Estimated by a model fitted to DFT

Crystal	Space group	System	Functional	Result
monoclinic hafnia	P21/c	pair made of an oxygen vacancy and a copper-on-hafnium substitution	ML-predicted HSE06	pair binding energy for Cu_Hf′′ + V_O^•• -> (Cu_Hf–V_O)^× (energy released on pairing) 2.25 eV
4H-silicon carbide	P63mc	pair made of an interstitial oxygen atom and a manganese-on-silicon substitution	ML-HSE06	pair binding energy for Mn_Si^× + O_i^× -> (Mn_Si–O_i)^× (energy released on pairing) 0.99 eV